Estimated by a model fitted to DFT

Calculations on hexagonal Mg (101̄0) deposited on tetragonal AgGaS₂ (101) with ML-r2SCAN+rVV10 (remark: this method failed a lab check: work of separation) yield a work of separation of 1.41 J/m².
With ML-r2SCAN+rVV10, we obtain for cubic Co₂MnSi (111) deposited on trigonal TiSe₂ (0001) a work of separation of 1.78 J/m².
With ML-r2SCAN+rVV10, we obtain for orthorhombic RuSb₂ (110) deposited on tetragonal MgH₂ (110) a work of separation of 0.46 J/m².
With ML-r2SCAN+rVV10, we obtain for C15 ScNi₂ (110) deposited on tetragonal Na₂HgO₂ (110) (remark: this method failed a lab check: work of separation) a work of separation of 3.42 J/m².
With ML-r2SCAN+rVV10, we obtain for tetragonal NbTe₄ (100) deposited on cubic K₂PtCl₆ (100) (remark: this method failed a lab check: work of separation) a work of separation of 0.2 J/m².
Calculations on cubic TlBr (110) deposited on tetragonal InGaP₂ (112) [zincblende (110)] with ML-r2SCAN+rVV10 yield a work of separation of 0.65 J/m².
With ML-r2SCAN+rVV10, we obtain for orthorhombic NiSi (001) deposited on tetragonal Nb₅Te₄ (100) a work of separation of 0.9 J/m².
With ML-r2SCAN+rVV10, we obtain for tetragonal ZnGa₂Se₄ (001) deposited on rhombohedral NaErS₂ (101̄4) a work of separation of 0.99 J/m².
Calculations on P4/mcc TaTe4(100) on Fm-3m KBr(100) with ML-r2SCAN+rVV10 (remark: this method failed a lab check: work of separation) yield a work of separation of 0.2 J/m².
Calculations on cubic LaMg₂ (100) deposited on cubic InP (110) with ML-r2SCAN+rVV10 (remark: this method failed a lab check: work of separation) yield a work of separation of 2.38 J/m².
Calculations on P63/mmc Ru(10-10) on I4/mmm In(001) with ML-r2SCAN+rVV10 yield a work of separation of 3.12 J/m².
With ML-r2SCAN+rVV10, we obtain for cubic NbC (100) deposited on tetragonal TaO₂ (110) a work of separation of 0.88 J/m².
Calculations on AlB2-type YSi₂ (101̄0) deposited on cubic BaSnO₃ (100) with ML-r2SCAN+rVV10 (remark: this method failed a lab check: work of separation) yield a work of separation of 1.52 J/m².
With ML-r2SCAN+rVV10, we obtain for fcc Cu (100) deposited on α-Ga (001) a work of separation of 2.29 J/m².
Calculations on δ-NbN (100) deposited on orthorhombic V₃B₄ (110) with ML-r2SCAN+rVV10 yield a work of separation of 3.97 J/m².
Calculations on cubic InP (110) deposited on trigonal SrMg₂Bi₂ (0001) with ML-r2SCAN+rVV10 yield a work of separation of 0.84 J/m².
Calculations on trigonal Si₃N₄ (101̄0) deposited on orthorhombic Sr₂Nb₂O₇ (010) with ML-r2SCAN+rVV10 yield a work of separation of 1.8 J/m².
Calculations on R-3m LiPb(01-12) on Pnnm PtGe2(010) with ML-r2SCAN+rVV10 yield a work of separation of 1.34 J/m².
With ML-r2SCAN+rVV10, we obtain for Rh (001) on LaInO₃ (100) (remark: this method failed a lab check: a work of adhesion's change between two substrates) a work of separation of 2.12 J/m².
Calculations on α-V₃S (110) deposited on cubic Ag₂O (100) with ML-r2SCAN+rVV10 (remark: this method failed a lab check: work of separation) yield a work of separation of 3.76 J/m².
Calculations on orthorhombic Nb₂C (100) deposited on monoclinic ScNbO₄ (010) with ML-r2SCAN+rVV10 (remark: this method failed a lab check: work of separation) yield a work of separation of 2.13 J/m².
Calculations on tetragonal W₅Si₃ (110) deposited on triclinic Te₃SeO₈ (001) with ML-r2SCAN+rVV10 (remark: this method failed a lab check: work of separation) yield a work of separation of 3.82 J/m².
With ML-r2SCAN+rVV10, we obtain for Pm-3m HfRu(100) on R-3m NaTlO2(10-14) (remark: this method failed a lab check: work of separation) a work of separation of 4.8 J/m².
With ML-r2SCAN+rVV10, we obtain for orthorhombic BaPdS₂ (110) deposited on orthorhombic OsAs₂ (010) a work of separation of 0.77 J/m².
Calculations on hexagonal WC (101̄0) deposited on C49 ZrSi₂ (010) with ML-r2SCAN+rVV10 yield a work of separation of 4.04 J/m².
Calculations on P63/mmc Cd(0001) on Pm-3m YB6(110) with ML-r2SCAN+rVV10 yield a work of separation of 1.31 J/m².
Calculations on Pm-3m LaCd(110) on Fm-3m La(111) with ML-r2SCAN+rVV10 yield a work of separation of 1.69 J/m².
With ML-r2SCAN+rVV10, we obtain for Pm-3m ZrRu(111) on Im-3m V(110) a work of separation of 4.82 J/m².
With ML-r2SCAN+rVV10, we obtain for cubic TmMg (110) deposited on trigonal Rb₂PtC₂ (101̄0) (remark: this method failed a lab check: work of separation) a work of separation of 0.58 J/m².
Calculations on Cu (001) on MoSi₂ (101) with ML-r2SCAN+rVV10 (remark: this method has passed no lab check, and failed one on pairs that react) yield a work of separation of 3.31 J/m².
With ML-r2SCAN+rVV10, we obtain for rhombohedral Ti₈C₅ (0001) deposited on cubic CeO₂ (111) (remark: this method failed a lab check: work of separation) a work of separation of 3.86 J/m².
With ML-r2SCAN+rVV10, we obtain for cubic ZrB₁₂ (110) deposited on tetragonal TlAlF₄ (001) (remark: this method failed a lab check: work of separation) a work of separation of 0.58 J/m².